Estimates, from a fitted model

# ML-estimated band gap [eV]
Ba3Bi2Te0.7Se0.3O9: 2.43
Sb0.5Bi0.5TeRu (space group P21/c, #14): 0.23
Cu2CdGeS1.32Se2.68: 1.55
Cs3Ce2Sb2Se8S4: 1.59
Ti0.9Ru0.1O2 (titanium ruthenium oxide): 2.46
AlZn3BS6: 3.58
Nd2O2.55S0.45: 4.33
ClTa(SO4)2: 4.31
SrLi4Co2O6 (strontium lithium cobalt oxide): 1.67
Rb2.94Cs0.06LaI6 (rubidium cesium lanthanum iodide): 3.96
Cu2ZnGe0.25Si0.75Se4: 1.87
Ag4BiAs3S7: 1.51
LiMgP0.2Te0.8O4: 4.60
Rb4Ge3B4.8Bi1.2O17: 3.94
SrPbO2.96S0.04: 1.85
Sr2GaOsO6 (strontium gallium osmium oxide): 1.50